{"formula": "SrHfO3–AgNbO3 heterointerface grown on BaSn0.75Ge0.25O3(001)", "xc": "an ML model of a dielectric-dependent hybrid + SOC", "remark": "this method failed a lab check", "hole barrier from the first layer into the second [eV]": -1.19}
{"formula": "V6WAl", "sg": "Amm2, No. 38", "xc": "ML-DFT-r2SCAN", "estimated band gap [eV]": 0.00}